About these data: all values are estimated by a machine-learned model of the named method and are neither calculated nor measured. Some random noise has been added.

Using ML-predicted HSE06, we find that the defect binding energy (pair and separate parts all uncharged, positive means bound) for H at a site normally held by Te immediately neighbouring Ti at an interstitial site in zinc-blende ZnTe is about 1.8 eV.
Evaluating the neutral complex binding energy for the 1NN complex of H substituting for As with Ru substituting for Al in zinc-blende AlAs with ML-predicted HSE06 gives 1.4 eV.
According to ML-predicted HSE06, the defect-pair binding energy (all species neutral, positive for attraction) for the 1NN complex of Nb on the Te sublattice with N on the Mo sublattice in monolayer MoTe2 equals 3.0 eV.
For a system consisting of Cl substituting for C next to a single Ru interstitial in C (Fd-3m), the ML-predicted HSE06 binding energy (cost of moving the two defects far apart, all species neutral) is 3.38 eV.
Evaluating the binding energy (neutral pair relative to its separate neutral parts, positive if bound) for zinc-blende AlAs containing a single O atom replacing As and Br on the As sublattice as nearest neighbours with ML-predicted HSE06 gives 0.2 eV.
For one N atom in an interstitial position with a single Be atom replacing Zn as its nearest neighbour in zinc-blende ZnSe, ML-predicted HSE06 gives the complex binding energy (sum of the two neutral formation energies minus that of the neutral pair) as 1.78 eV.
The binding energy (drop in energy from two distant neutral defects to one neutral pair) obtained with ML-predicted HSE06 for Si on the S sublattice with one Mo atom adsorbed on the sheet as its nearest neighbour in monolayer MoS2 is 2.2 eV.
ML-predicted HSE06 predicts the association energy (energy released on pairing, with all species neutral) for the nearest-neighbour configuration of a vacancy left by a missing In atom and the Ni_Ga substitutional defect in InGaAs2 to be -0.2 eV.
For the binding energy (cost of moving the two defects far apart, all species neutral) for a pair of adjacent defects in Si2N2O (Cmc21) comprising Bi occupying one O site and P occupying one N site, the ML-predicted HSE06 value is about 0.09 eV.
ML-predicted HSE06 puts the pairing energy (isolated neutral defects minus neutral pair, positive if bound) for the Sc_i defect immediately neighbouring the Al_Ga substitutional defect in crystalline InGaZnO4, with Ga and Zn ordered in rows at 0.91 eV.
ML-predicted HSE06 complex binding energy (sum of the two neutral formation energies minus that of the neutral pair) for Sn on the Ga sublattice next to a single Au atom replacing Ga in GaN (P63mc): about 2.4 eV.
Note on polar orthorhombic HfO2 containing a single Hf interstitial and the Au_i defect as nearest neighbours: association energy (energy released on pairing, with all species neutral) with ML-predicted HSE06 is about 3.41 eV.
For an extra Co atom between lattice sites and one Li atom in place of a host Y atom in adjacent positions in the Y2O3 (Ia-3) lattice, the ML-predicted HSE06 defect-pair binding energy (all species neutral, positive for attraction) is 5.8 eV.
The ML-predicted HSE06 number for the neutral binding energy (referenced to the two isolated neutral defects, positive if pairing is favoured) of a single Mg atom replacing Al as a nearest neighbour of the Pd_i defect in AlAs is 1.8 eV.
Turning to the 1NN complex of Na at an interstitial site with Ru at an interstitial site in CaF2 (Fm-3m), the ML-predicted HSE06 neutral binding energy (referenced to the two isolated neutral defects, positive if pairing is favoured) amounts to about 0.54 eV.
For substitutional Al on the C site immediately neighbouring a single Ga atom replacing C in diamond (remark: all defects neutral), the ML-predicted HSE06 binding energy is about 1.6 eV.
Density functional theory with ML-predicted HSE06 puts the neutral complex binding energy for Bi on the Ti sublattice and the V_O defect side by side in TiO2 (P42/mnm) at 2.1 eV.
With ML-predicted HSE06, the binding energy (neutral pair relative to its separate neutral parts, positive if bound) for SiC (P63mc) containing the F-on-C substitution and an extra Li atom between lattice sites as nearest neighbours is 1.6 eV.
